Estimates for ideal, clean interfaces

crystal; method; remark; work of separation [J m-2]
film of L12 ScRh3(110) on η′-Cu6Sn5(001); surrogate r²SCAN+rVV10; -; 3.45
film of antiperovskite Sr3BiN(110) on monoclinic Sc2Si2O7(010); surrogate r²SCAN+rVV10; -; 1.61
film of monoclinic Co2Al9(001) on tetragonal SnO(001); surrogate r²SCAN+rVV10; this method failed a lab check: work of separation; 0.92
film of orthorhombic RuB2(100) on SnSe(100) [Pnma]; surrogate r²SCAN+rVV10; this method failed a lab check: work of separation; 1.27
film of cubic TmMg(110) on orthorhombic GdAlO3(100); surrogate r²SCAN+rVV10; this method failed a lab check: work of separation; 2.08
film of tetragonal HfH2(112) on cubic TiW(100) [bcc (100)]; surrogate r²SCAN+rVV10; -; 3.72
Pm-3m VRh3(100) on P63/mmc Dy(0001); surrogate r²SCAN+rVV10; -; 4.27
Pmmn TaNi3(100) on Pnma TlAgTe(001); surrogate r²SCAN+rVV10; this method failed a lab check: work of separation; 1.87